Machine-learning estimates, not calculations

According to ML-HSE06 hybrid DFT, I on Si's site next to interstitial K in 4H-SiC (P63mc) (remark: shallow levels aren't counted) has a transition level above valence band (-1/-2) of 3.11 eV.
At the ML-estimated r2SCAN meta-GGA level, diffusion of Ca-site Sc via Ca vacancies in fluorite-type CaF2 (Fm-3m, #225) (-1 charge state) shows a migration barrier of 2.2 eV.
According to ML-HSE06 hybrid DFT, a complex of substitutional Si on the Zr site and substitutional W on the Zr site in monoclinic ZrO2 (P21/c, #14) has a binding energy (positive if they attract) (Fermi level at the host's own trapped hole's level) of 0.26 eV.
According to estimated HSE06 hybrid DFT, a complex of substitutional Ta on the W site and the vanadium interstitial in 2H-WSe2 (remark: shallow levels aren't counted) has a transition level below conduction band (+1/0) of 0.22 eV.
According to ML-estimated HSE06 hybrid DFT, a complex of the Cu interstitial and the Cu interstitial in Si has a binding energy (positive if they attract) (Cu_i(+1) + Cu_i(+1) → Cu_i–Cu_i(+2)) of -0.21 eV.
At the ML-predicted r2SCAN meta-GGA level, Ni diffusing interstitially in Ge (+2 charge state) shows a migration barrier of 0.38 eV.
At the surrogate HSE06 hybrid DFT level, C on B's site next to Lu on B's site in h-BN (P63/mmc) shows a binding energy (positive if they attract) (C_B(-1) + Lu_B(-1) → C_B–Lu_B(-2)) of 1.17 eV.
According to ML-HSE06 hybrid DFT, a complex of substitutional P on the Hf site and the Na interstitial in baddeleyite-type HfO2 (remark: shallow levels aren't counted) has a transition level above valence band (0/-2) of 4.64 eV.
According to ML-estimated HSE06 hybrid DFT, Pd diffusing interstitially in ZnTe (neutral) has a migration barrier of 0.45 eV.
According to ML-estimated HSE06 hybrid DFT, C on O's site next to interstitial Na in rhombohedral LaAlO3 (R-3c) (remark: shallow levels aren't counted) has a transition level above valence band (0/-1) of 3.23 eV.
According to estimated HSE06 hybrid DFT, a complex of substitutional Y on the Ga site and a Ga-site vacancy in CuAu-I ordered In0.5Ga0.5As (P-4m2, #115) (an ordered alloy) has a binding energy (positive if they attract) (Y_Ga(0) + v_Ga(-2) → Y_Ga–v_Ga(-2)) of 0.28 eV.
According to estimated HSE06 hybrid DFT, a complex of substitutional F on the O site and substitutional Mo on the La site in A-type La2O3 has a binding energy (positive if they attract) (F_O(+1) + Mo_La(+3) → F_O–Mo_La(+4)) of -0.09 eV.